Predictions of a model fitted to DFT for known or invented materials:

According to ML-r²SCAN, In0.56Mg0.24Sn0.14Ga0.06Ox glass (remark: a learned potential made the glass) has a low-frequency dielectric constant of 15. According to ML-r2SCAN with HSE06's shift, Al0.54Si0.31La0.15Ox glass (remark: a learned potential made the glass; this method failed a lab check) has an estimated optical gap E_opt from Tauc extrapolation of 6.5 eV.